crystal  space group  system  functional  remark  result
Sn (100) in contact with Sn-terminated Ti2SnC (0001)  -  -  ML-r2SCAN+rVV10  this method failed a lab check  work of separation 1.22 J m-2
TiRuSb  #216  Ti_Ru + Ru_Ti antisite pair, charge: 0  ML-r²SCAN  -  formation energy of a close antisite pair 0.58 eV
Ta-P-Ge-As glass (33 at.% P, 16 at.% Ge and 6 at.% As, balance Ta)  -  -  ML-r2SCAN+rVV10  a learned potential made the glass  mass density (ρ) 10.47 g/cm3
SrLa2MnO6  P4/mmm  -  ML-r²SCAN  -  shear modulus μ 91 GPa
Al2HfS5  #36  -  ML-r2SCAN+rVV10  -  shear modulus μ 21.1 GPa
SrThP2  R-3m  -  ML-r²SCAN  -  shear modulus μ 45.3 GPa
(011)-oriented TaFeNb surface  #74  -  ML-r²SCAN  -  surface formation energy 2.85 J m-2
fcc nickel  -  Ge in dilute solid solution  ML-r²SCAN  -  solution energy referenced to the solute's elemental chemical potential -0.78 eV
(110)-oriented copper aluminium disulphide surface  #122  from the bulk band edges  ML-r²SCAN  -  ionization potential 5.62 eV
Pd(001) on AlN(11−20) (wurtzite structure)  -  -  ML-r2SCAN+rVV10 with HSE06 band edges  -  electron injection barrier 3.46 eV
Ga2AsP (001)/Ni3Sn4 interface  -  -  ML-r2SCAN with HSE06 band edges  this method failed a lab check  electron injection barrier 1.17 eV
AgInY4Te8  F-43m  -  ML-r²SCAN  -  bulk modulus B 41.9 GPa
(331)-oriented CaFe2As surface  #225  -  ML-r²SCAN  -  work function φ 2.94 eV
As-Se-S glass (43 at.% Se and 4 at.% S, balance As)  -  -  ML-r2SCAN+rVV10  a learned potential made the glass  mass density (ρ) 4.39 g/cm3
Na2CuRuO4  C2/m  -  ML-r2SCAN+U  -  shear modulus μ 57 GPa
Be3Co/a-Al2O3 interface, with 7 O/nm² at the interface  -  -  ML-r²SCAN  a learned potential made the glass  unrelaxed W_sep 2.82 J m-2
Ni8As8Se3S12O9  P1  -  ML-HSE06  -  estimated E_gap 2.03 eV
platinum  #225  Ge in dilute solid solution  ML-r²SCAN  -  solution energy referenced to the solute's elemental chemical potential -0.72 eV
a-SiO2/a-HfO2 (oxide layer: 50% Ra + 50% Yb)  -  -  ML-r²SCAN  a learned potential made the glass; this method failed a lab check; the HfO2 is largely crystalline  ΔVt -0.773 V
LaBa3GaTi3O12  #148  -  ML-HSE06  without LO-TO splitting  maximum zone-center phonon frequency (no LO-TO splitting) 785 cm-1
Zn2Sn2AsP3  C2  Al on Sn's site  ML-HSE06  further charges may be stable  transition level ε(0/-) measured from the VBM 0.02 eV
non-crystalline W-B-Hf (30 at.% B and 12 at.% Hf, balance W)  -  -  ML-r²SCAN  a learned potential made the glass; the modulus is about 15% above a fully relaxed glass's  E 259 GPa
(10-1)-oriented Ga2SiO5 surface  #11  from the bulk band edges  ML-r²SCAN  -  ionization potential 8.35 eV
Ta2CuAg2PoO9  #14  at T = 300 K  ML-r²SCAN  -  κ_lat without phonon-isotope scattering 1.69 W m-1 K-1
P4/mmm PdHg(101) on P4mm PbTiO3(210)  -  -  ML-r2SCAN+rVV10  this method failed a lab check  work of separation 0.92 J m-2
Ca2Zr7Sn8O32  P-421m  -  ML-DD-r2SCANH with spin-orbit coupling  -  estimated E_gap 5.49 eV
ZnS (001)/ZrSi interface  -  -  ML-r²SCAN  -  γ_int -0.04 J m-2
elemental manganese  #213  Ru in dilute solid solution  ML-r²SCAN  -  solution energy referenced to the solute's elemental chemical potential -0.56 eV
rhenium selenide sulfide  #187  F-for-S substitution (F_S), in the growth limit that most favours this defect  ML-r2SCAN+rVV10 with HSE06 band edges  further charges may be stable  formation energy with the Fermi level at midgap 1.80 eV
SrZrPo3  #62  -  ML-r2SCAN+rVV10  -  bulk modulus B 37.5 GPa
V (110) in contact with SnO2-terminated BaSnO3 (001)  -  -  ML-r2SCAN+rVV10  this method failed a lab check  work of separation 3.57 J m-2
monolayer GaSe on Ti2CCl2  -  -  ML-r2SCAN+rVV10 with HSE06 band edges  this method failed a lab check  electron injection barrier 1.36 eV